Machine-learning estimates, not calculations

surrogate r²SCAN+rVV10 predicts that Fm-3m ScS(100)/Fm-3m Pd(100) has a work of separation of 2.93 J/m².
surrogate r²SCAN+rVV10 predicts that P63/mmc NiSb(10-10)/Cmcm ZrGe2(021) has a work of separation of 1.35 J/m².
surrogate r²SCAN+rVV10 gives Fm-3m Ir(110)/Fd-3m NdMg2(111) a work of separation of 4.46 J/m².
surrogate r²SCAN+rVV10 gives Pa-3 PdAs2(100) on P-3m1 SrMg2N2(0001) (remark: this method failed a lab check: work of separation) a work of separation of 1.2 J/m².